Estimates for ideal, clean interfaces

Zr5Ge3(10-10) covered by ZrIr3(110) by ML-r2SCAN+rVV10 → work of separation 5.38 J/m²